# Approximate values from a learned model for known or invented materials

VCoGeAsO7 [P-1] by ML-HSE → predicted band gap 3.1 eV
SrCoO4F [R32] by ML-HSE → predicted band gap 2.8 eV
Na2ZrGeRh2O8 [P-1] by ML-HSE → predicted band gap 3.3 eV
ordered CoTe0.5S0.5 [P6_3mc] by ML-HSE → predicted band gap 0.3 eV
EuAs2O6 [P-31m] by ML-HSE → predicted band gap 1.4 eV
Cs3La2Te3S3 [P2/c] by ML-HSE → predicted band gap 0.9 eV
AmCoO3 [Pnma] by ML-HSE → predicted band gap 1.7 eV
NiRuRh4 [Pmmm] by ML-HSE → predicted band gap 0.0 eV